Calculated results with some random noise added

α-Al2O3 [R-3c], C on Al's site next to Hf on Al's site / approximate HSE06 (remark: C_Al–Hf_Al(-2) has rearranged away from the named sites; C_Al–Hf_Al(-3) has rearranged away from the named sites; the host may rearrange around C_Al–Hf_Al(-3)) / (-3/-2) triple acceptor level above the valence band 6.14 eV
ordered Hf0.5Zr0.5O2 [Pc, monoclinic], complex of substitutional Mg on the Hf site and substitutional N on the O site, an ordered alloy / approximate HSE06 (remark: the host may rearrange around Mg_Hf–N_O(0)) / (0/+2) transition level above the valence band 2.53 eV
beta-Si3N4 [P63/m], P on Si's site next to Ti on Si's site / approximate HSE06 / (0/+1) donor level above the valence band 2.69 eV
monoclinic HfO2 [P2_1/c, monoclinic], complex of substitutional C on the O site and the Li interstitial / approximate HSE06 / (0/+1) donor level above the valence band 2.09 eV
zircon-type HfO4Si, substitutional B on the Si site / approximate HSE06 / (0/+1) donor level above the valence band 1.09 eV
alpha-quartz SiO2 [P3221], C on O's site next to Ga on Si's site / approximate HSE06 (remark: C_O–Ga_Si(-3) may not be converged; C_O–Ga_Si can rearrange into a lower defect) / (-3/-2) triple acceptor level above the valence band 6.19 eV